# A fitted model's guesses for known or invented materials (not simulated directly)

CdZn2GeP2Se2 in P-4m2 / ML-r2SCAN, quasi-harmonic to first order / mean linear thermal expansion at 300 K by r2SCAN: 6.8 10⁻⁶/K
BeSi4O9 in P42, tetragonal / ML-r2SCAN, quasi-harmonic to first order / mean linear thermal expansion at 300 K by r2SCAN: 5.1 10⁻⁶/K
Ba2Ti5O9 in P4/mmm, tetragonal / ML-r²SCAN / mean linear thermal expansion at 300 K: 8.9 ppm/K
Au2MnAs in Fm-3m / ML-r²SCAN / mean linear thermal expansion at 300 K: 20.6 ppm/K
TiCrAs2P3 in R-3m, rhombohedral / ML-r2SCAN, quasi-harmonic to first order / mean linear thermal expansion at 300 K by r2SCAN: 9.1 10⁻⁶/K
MoNi in P4/mmm, tetragonal / ML-r2SCAN, quasi-harmonic to first order / mean linear thermal expansion at 300 K by r2SCAN: 7.9 10⁻⁶/K
Mn4Ir2GaSi in Immm, orthorhombic / ML-r2SCAN, quasi-harmonic to first order / mean linear thermal expansion at 300 K by r2SCAN: 12.0 10⁻⁶/K
EuGaTeO6 in P312, trigonal / ML-r2SCAN, quasi-harmonic to first order / mean linear thermal expansion at 300 K by r2SCAN: 5.4 10⁻⁶/K
Hf2NbRh in Cmcm, orthorhombic / ML-r2SCAN, quasi-harmonic to first order / mean linear thermal expansion at 300 K by r2SCAN: 7.4 10⁻⁶/K
Ti7SiN8 in Fm-3m / ML-r²SCAN / mean linear thermal expansion at 300 K: 8.4 ppm/K
GdMgInFe3Rh2 in Pnma, orthorhombic / ML-r2SCAN, quasi-harmonic to first order / mean linear thermal expansion at 300 K by r2SCAN: 11.4 10⁻⁶/K
Al2TiO5 in Pnnm, orthorhombic / ML-r2SCAN, quasi-harmonic to first order / mean linear thermal expansion at 300 K by r2SCAN: 6.9 10⁻⁶/K
Li3Ca4Si6H5N10 in P-1, triclinic / ML-r2SCAN, quasi-harmonic to first order / mean linear thermal expansion at 300 K by r2SCAN: 11.0 10⁻⁶/K
La2Ag3ZnSn4 in C2/m, monoclinic / ML-r²SCAN / mean linear thermal expansion at 300 K: 15.8 ppm/K
NaZnAlF6 in P-31c, trigonal / ML-r²SCAN / mean linear thermal expansion at 300 K: 18.7 ppm/K
Ac3La3Ir2C8 in C2, monoclinic / ML-r2SCAN+rVV10, quasi-harmonic to first order / mean linear thermal expansion at 300 K by r2SCAN: 7.4 10⁻⁶/K
CaMgSn in P4/nmm, tetragonal / ML-r2SCAN, quasi-harmonic to first order / mean linear thermal expansion at 300 K by r2SCAN: 16.3 10⁻⁶/K
Os7RuO16 in P42/mnm, tetragonal / ML-r2SCAN, quasi-harmonic to first order / mean linear thermal expansion at 300 K by r2SCAN: 3.7 10⁻⁶/K
Y2ZrAu6 in C2/m, monoclinic / ML-r2SCAN, quasi-harmonic to first order / mean linear thermal expansion at 300 K by r2SCAN: 13.1 10⁻⁶/K
VZn3 in P-6m2, hexagonal / ML-r²SCAN / mean linear thermal expansion at 300 K: 17.3 ppm/K
Sr3AgGa in Cmcm, orthorhombic / ML-r2SCAN, quasi-harmonic to first order / mean linear thermal expansion at 300 K by r2SCAN: 20.5 10⁻⁶/K
Sc2C in P-31m, trigonal / ML-r²SCAN / mean linear thermal expansion at 300 K: 7.3 ppm/K
BaTiGe3O9 in P-6c2 / ML-r2SCAN, quasi-harmonic to first order / mean linear thermal expansion at 300 K by r2SCAN: 3.4 10⁻⁶/K
MgWNi14 in P4/mmm, tetragonal / ML-r²SCAN / mean linear thermal expansion at 300 K: 11.1 ppm/K